Surrogate-model predictions for materials that may not exist (not calculations):

Calculations on Sb replacing Te in SeTe₃Zn₄ (P4̄3m) with an ML model of the study of a defect (r2SCAN+rVV10, against HSE06's band edges, with one trapped carrier's self-interaction removed) (remark: further charges may be stable) yield a defect formation energy for a midgap Fermi level, minimized over the allowed atomic chemical potentials of 0.39 eV.